the interface between Pb(111) and brookite-structured TiO<sub>2</sub>(110) was studied in ML-r²SCAN+rVV10 with HSE06 band edges, where its n-type Schottky barrier equals 0.43 eV.

Within ML-r²SCAN+rVV10 with HSE06 band edges, the interface between Ru(0001) and NaF(110) is found to have an n-type Schottky barrier of 3.56 eV.

the interface between Cd(0001) and KCl(001) was studied in ML-r²SCAN+rVV10 with HSE06 band edges, where its n-type Schottky barrier equals 2.77 eV.

Within ML-r²SCAN+rVV10 with HSE06 band edges, AgMg(110) on LiNbO3(11−20) (lithium niobate structure) is found to have an n-type Schottky barrier of 0.55 eV.

Within ML-r²SCAN+rVV10 with HSE06 band edges, the interface between Sb(0001) and InTaO<sub>4</sub>(010) is found to have an n-type Schottky barrier of 2.26 eV.

the interface between TiN(001) and CaMoO<sub>4</sub>(001) was studied in ML-r²SCAN+rVV10 with HSE06 band edges, where its n-type Schottky barrier equals 0.34 eV.

the interface between Ru(0001) and TiO2-terminated SrTiO<sub>3</sub>(001) was studied in ML-r²SCAN+rVV10 with HSE06 band edges, where its n-type Schottky barrier equals 0.39 eV.

Tl(0001) on BaO(110) (rock salt structure) was studied in ML-r²SCAN+rVV10 with HSE06 band edges, where its n-type Schottky barrier equals 0.67 eV.

TiN(001) on YPO4(100) (zircon structure) was studied in ML-r²SCAN+rVV10 with HSE06 band edges, where its n-type Schottky barrier equals 2.50 eV.

Within ML-r²SCAN+rVV10 with HSE06 band edges, Nb(110) on ScPO4(100) (zircon structure) is found to have an n-type Schottky barrier of 1.81 eV.

Within ML-r²SCAN+rVV10 with HSE06 band edges, the interface between Co(0001) and Na<sub>2</sub>O(111) is found to have an n-type Schottky barrier of 2.55 eV.

the interface between V(110) and BeAl<sub>2</sub>O<sub>4</sub>(101) was studied in ML-r²SCAN+rVV10 with HSE06 band edges, where its n-type Schottky barrier equals 3.84 eV.

Within ML-r²SCAN+rVV10 with HSE06 band edges, the interface between Tl(0001) and KCl(001) is found to have an n-type Schottky barrier of 2.54 eV.

Within ML-r²SCAN+rVV10 with HSE06 band edges, the interface between Hf(0001) and YTaO<sub>4</sub>(−111) is found to have an n-type Schottky barrier of 1.23 eV.

Within ML-r²SCAN+rVV10 with HSE06 band edges, the interface between Pb(001) and LaScO<sub>3</sub>(100) is found to have an n-type Schottky barrier of 2.38 eV.

Within ML-r²SCAN+rVV10 with HSE06 band edges, the interface between In(101) and rutile-structured GeO<sub>2</sub>(100) is found to have an n-type Schottky barrier of -0.34 eV.

the interface between Au(001) and ZnF<sub>2</sub>(110) was studied in ML-r²SCAN+rVV10 with HSE06 band edges, where its n-type Schottky barrier equals 1.44 eV.

Within ML-r²SCAN+rVV10 with HSE06 band edges, the interface between Pb(111) and YF<sub>3</sub>(010) is found to have an n-type Schottky barrier of 3.42 eV.

Within ML-r²SCAN+rVV10 with HSE06 band edges, the interface between Sn(100) and ThO<sub>2</sub>(111) is found to have an n-type Schottky barrier of 2.48 eV.

the interface between Pb(001) and anatase-structured TiO<sub>2</sub>(001) was studied in ML-r²SCAN+rVV10 with HSE06 band edges, where its n-type Schottky barrier equals 0.08 eV.

Within ML-r²SCAN+rVV10 with HSE06 band edges, the interface between Zn(0001) and LiCl(110) is found to have an n-type Schottky barrier of 3.93 eV.

the interface between TiAl(101) and ZrSiO<sub>4</sub>(101) was studied in ML-r²SCAN+rVV10 with HSE06 band edges, where its n-type Schottky barrier equals 2.05 eV.

the interface between Ir(111) and SrO-terminated SrTiO<sub>3</sub>(001) was studied in ML-r²SCAN+rVV10 with HSE06 band edges, where its n-type Schottky barrier equals 1.84 eV.

Within ML-r²SCAN+rVV10 with HSE06 band edges, the interface between Nb(110) and Ta<sub>2</sub>O<sub>5</sub>(111) is found to have an n-type Schottky barrier of 0.66 eV.

Within ML-r²SCAN+rVV10 with HSE06 band edges, the interface between Rh(001) and Li<sub>3</sub>PO<sub>4</sub>(110) is found to have an n-type Schottky barrier of 4.75 eV.

the interface between Re(0001) and SrF<sub>2</sub>(111) was studied in ML-r²SCAN+rVV10 with HSE06 band edges, where its n-type Schottky barrier equals 3.38 eV.

Fe(110) on Cu2O(111) (cuprite structure) was studied in ML-r²SCAN+rVV10 with HSE06 band edges, where its n-type Schottky barrier equals 0.90 eV.

Within ML-r²SCAN+rVV10 with HSE06 band edges, the interface between Cu(111) and PbO(001) is found to have an n-type Schottky barrier of 0.68 eV.

the interface between Rh(111) and ZnO(11−20) was studied in ML-r²SCAN+rVV10 with HSE06 band edges, where its n-type Schottky barrier equals 0.38 eV.

the interface between Rh(001) and PbWO<sub>4</sub>(001) was studied in ML-r²SCAN+rVV10 with HSE06 band edges, where its n-type Schottky barrier equals 1.91 eV.

the interface between Pt(001) and WO<sub>3</sub>(010) was studied in ML-r²SCAN+rVV10 with HSE06 band edges, where its n-type Schottky barrier equals 0.14 eV.

the interface between Pb(001) and CeO<sub>2</sub>(111) was studied in ML-r²SCAN+rVV10 with HSE06 band edges, where its n-type Schottky barrier equals 0.85 eV.